Predictions of a model fitted to DFT for possibly hypothetical materials

Q: What does ML-r2SCAN+rVV10 give for tetragonal RaHF (#139)?
A: The hole effective mass mp* is 1.60 m0.

Task: estimate the ML-r2SCAN result for triclinic PH₁₆C₁₉N₃O (#2).
Answer: hole effective mass mp* 10.4 m0

Q: What does ML-r2SCAN+rVV10 give for Se4H2KN3O (P21/c)?
A: The hole effective mass mp* is 2.70 m0.

Task: estimate the ML-r2SCAN, averaged at 300 K, over all directions result for monoclinic CuMgBeAlTe₄ (#7).
Answer: direction-averaged hole mass 0.77 m0

Task: estimate the ML-r2SCAN+U result for Ga4V5Si4O22 (P-1).
Answer: hole effective mass mp* 8.9 m0

Task: estimate the ML-r2SCAN, averaged at 300 K, over all directions result for orthorhombic Ca₃MoN₄ (#31).
Answer: direction-averaged hole mass 3.22 m0

Task: estimate the ML-r2SCAN result for orthorhombic NaCu₄(AsS₄)₃ (#25).
Answer: hole effective mass mp* 1.85 m0

Task: estimate the ML-r2SCAN result for hexagonal BaLaTcN₄ (#176).
Answer: hole effective mass mp* 5.3 m0

Task: estimate the ML-r2SCAN+rVV10 result for tetragonal Fr₂AsAtBr₅ (#107).
Answer: hole effective mass mp* 1.29 m0

Task: estimate the ML-r2SCAN+rVV10 result for Tl2SnTeS2 (Pnma).
Answer: hole effective mass mp* 0.64 m0

Task: estimate the ML-r2SCAN+U result for Fe9O11(OH)4Br (P1).
Answer: hole effective mass mp* 9.7 m0

Task: estimate the ML-r2SCAN+U result for monoclinic Fe₂(SH)₃I (#12).
Answer: hole effective mass mp* 3.9 m0

Task: estimate the ML-r2SCAN+rVV10 result for monoclinic AgTlBaS₂ (#12).
Answer: hole effective mass mp* 1.17 m0

Q: What does ML-r2SCAN give for Na3Sb2USe6 (C2/m)?
A: The hole effective mass mp* is 3.6 m0.

Task: estimate the ML-r2SCAN+rVV10 result for triclinic C₁₆H₁₂ClSO₃ (#2).
Answer: hole effective mass mp* 7.9 m0

Task: estimate the ML-r2SCAN result for Ca2Y6FeSn9N21 (P-1).
Answer: hole effective mass mp* 3.4 m0

Q: What does ML-r2SCAN+rVV10 give for monoclinic RbLuCl₄ (#15)?
A: The hole effective mass mp* is 3.7 m0.

Q: What does ML-r2SCAN+rVV10 give for monoclinic C₅H₆FN₃S₃ (#11)?
A: The hole effective mass mp* is 5.1 m0.

Task: estimate the ML-r2SCAN result for RuOF3 (P212121).
Answer: hole effective mass mp* 5.5 m0

Task: estimate the ML-r2SCAN result for monoclinic RbNb(PO₄)₂ (#12).
Answer: hole effective mass mp* 5.0 m0

Task: estimate the ML-r2SCAN+rVV10 result for Mg3Te2Se (R-3m).
Answer: hole effective mass mp* 0.68 m0

Task: estimate the ML-r2SCAN+rVV10 result for monoclinic K₂SiS₃ (#12).
Answer: hole effective mass mp* 2.58 m0

Q: What does ML-r2SCAN give for AcGdO3 (I-43m)?
A: The hole effective mass mp* is 2.84 m0.

Q: What does ML-r2SCAN+rVV10 give for triclinic YSe₂ (#2)?
A: The hole effective mass mp* is 0.78 m0.